Neural-network predictions for known or invented materials (not calculations):

* Y$_4$As$_2$PSe (001) (P2/m): ML-r2SCAN+rVV10 γ$_{surf}$ 1.41 J m⁻²
* ScCl$_8$Sn$_7$Sb$_{16}$ (112) (I$\bar{4}$): ML-r2SCAN γ$_{surf}$ 0.15 J m⁻²